## β-Al0.5In0.5GaO3/β-Al1.25Ga0.75O3 on β-Al0.25Ga1.75O3(001)
an ML model of a dielectric-dependent hybrid with spin–orbit coupling results
remark: this method failed a lab check
ΔE_c (second layer relative to the first layer): 1.2 eV

## Sr0.5Pb0.5HfO3/SrZr0.5Hf0.5O3 interface grown on Ba0.5Pb0.5TiO3(001)
an ML model of a dielectric-dependent hybrid with spin–orbit coupling results
remark: this method failed a lab check
ΔE_c (second layer relative to the first layer): 0.9 eV

## LaAl0.75Sc0.25O3/BaTi0.25Ge0.75O3 interface grown on SrTiO3(001)
an ML model of a dielectric-dependent hybrid with spin–orbit coupling results
remark: this method failed a lab check
ΔE_c (second layer relative to the first layer): -2.6 eV

## BaHf0.75Ti0.25O3/Sr0.5Ca0.5Sn0.25Ti0.75O3 interface grown on LaAlO3(001)
an ML model of a dielectric-dependent hybrid with spin–orbit coupling results
remark: this method failed a lab check
ΔE_c (second layer relative to the first layer): -0.4 eV

## β-Al1.5In0.25Ga0.25O3/β-Al0.5In0.25Ga1.25O3 interface grown on β-Al1.5Ga0.5O3(010)
an ML model of a dielectric-dependent hybrid with spin–orbit coupling results
remark: this method failed a lab check
ΔE_c (second layer relative to the first layer): -0.8 eV

## BaTiO3/SrSn0.25Ti0.75O3 interface grown on CaSnO3(001)
an ML model of a dielectric-dependent hybrid with spin–orbit coupling results
remark: this method failed a lab check
ΔE_c (second layer relative to the first layer): 0.2 eV

## Sr0.5Ca0.5SnO3/Na0.5Ag0.5TaO3 interface grown on SrTiO3(001)
an ML model of a dielectric-dependent hybrid with spin–orbit coupling results
remark: this method failed a lab check
ΔE_c (second layer relative to the first layer): -0.4 eV

## LaScO3/Ba0.5Ca0.5HfO3 interface grown on PbHfO3(001)
an ML model of a dielectric-dependent hybrid with spin–orbit coupling results
remark: this method failed a lab check
ΔE_c (second layer relative to the first layer): -0.6 eV